ML-r2SCAN gives melt-quenched amorphous Ge₀.₉₂Mg₀.₀₈O₁.₉₂ (remark: a learned potential made the glass) an estimated Eg including tail states of 3.5 eV.